These calculated values have been blurred a little, so none is exact.

For hexagonal Ti3Al (0001) grown on trigonal SiTe2 (0001), the work of separation (WoS) expected from approximate r2SCAN+rVV10 is about 2.50 J/m2.
The approximate r²SCAN functional places the association energy (isolated defects minus complex) for F(O)⁺¹ + Mg(Ga)⁻¹ ⇌ (F(O)–Mg(Ga))⁰ for F on O's site next to Mg on Ga's site in beta-Ga2O3 (C2/m) at 0.70 eV.
Modelling Ca on Zr's site next to Y on Zr's site in monoclinic ZrO2 (P21/c) (remark: the host may rearrange around Ca_Zr–Y_Zr(0); the host may rearrange around Ca_Zr(0)) with approximate HSE06, one finds that the association energy (isolated defects minus complex) for neutral defects is about 0.82 eV.
Checked the approximate HSE06 metastable E_CBM - E(+4/+5) for a nitrogen atom occupying an oxygen lattice site paired with a sulfur atom occupying an oxygen lattice site in β-Ga2O3 (remark: N_O–S_O(+5) may not be converged; the host may rearrange around N_O–S_O(+5)) and got about 2.76 eV.
Using approximate PBE0, we find that the E(+2/+4) - E_VBM for a carbon atom occupying an oxygen lattice site paired with an oxygen-site vacancy in beta-Ga2O3 (C2/m, monoclinic) (remark: the host may rearrange around C_O–v_O(+4)) is about 2.1 eV.
Within approximate r²SCAN, the energy at the top of the highest solute-atom jump for aluminum-vacancy-assisted migration of aluminum-site copper in fcc Al (Fm-3m, cubic) comes to about 0.02 eV.
Checked the approximate HSE06 + spin-orbit coupling ΔE_seg (bulk reference) for B for Si in plane 3 (site 1, with 4 Si as neighbours) at a contact of amorphous Ti0.50Si0.50 on Si, sample 23 and got -0.95 eV.
At the approximate HSE06 level, the E_CBM - E(+2/+4) for a vacancy of O next to a vacancy of O in wurtzite ZnO (P63mc) (remark: v_O–v_O(+4) may not be converged) is about 1.91 eV.
